Machine-learning estimates, not calculations

{"formula": "dicalcium silicide (001)/calcium sulfide (100) junction", "xc": "ML-predicted r2SCAN+rVV10", "work of separation [J/m2]": 0.73}
{"formula": "P-3m1 Co2AlSi2(0001) on P-6m2 InSe(0001)", "xc": "ML-predicted r2SCAN+rVV10", "remark": "this method failed a lab check: work of separation", "work of separation [J/m2]": 0.32}
{"formula": "LaRh(010)/Nb5Te4(110) junction", "xc": "ML-predicted r2SCAN+rVV10", "work of separation [J/m2]": 1.19}
{"formula": "Hf3Si2(110)/FeCo(110) junction", "xc": "ML-predicted r2SCAN+rVV10", "work of separation [J/m2]": 4.27}
{"formula": "tantalum dioxide (100)/tantalum pentoxide (100) junction", "xc": "ML-predicted r2SCAN+rVV10", "remark": "this method failed a lab check: work of separation", "work of separation [J/m2]": 2.51}
{"formula": "titanium disilicide (021) [Cmcm]/LuPd(100) junction", "xc": "ML-predicted r2SCAN+rVV10", "work of separation [J/m2]": 3.22}
{"formula": "bismuth(0001)/tantalum monoboride (001) junction", "xc": "ML-predicted r2SCAN+rVV10", "work of separation [J/m2]": 1.66}
{"formula": "CoPt(001)/BaZrN2(001) junction", "xc": "ML-predicted r2SCAN+rVV10", "remark": "this method failed a lab check: work of separation", "work of separation [J/m2]": 1.17}
{"formula": "P21/m TaSe3(001) on Fm-3m K2O(110)", "xc": "ML-predicted r2SCAN+rVV10", "remark": "this method failed a lab check: work of separation", "work of separation [J/m2]": 0.83}
{"formula": "Ti3Ge(101)/boron subphosphide (01-12) junction", "xc": "ML-predicted r2SCAN+rVV10", "remark": "this method failed a lab check: work of separation", "work of separation [J/m2]": 3.81}
{"formula": "aluminum(100)/BeO2H2(001) junction", "xc": "ML-predicted r2SCAN+rVV10", "remark": "this method failed a lab check: work of separation", "work of separation [J/m2]": 0.38}
{"formula": "dysprosium dihydride (110)/silver(111) junction", "xc": "ML-predicted r2SCAN+rVV10", "work of separation [J/m2]": 1.62}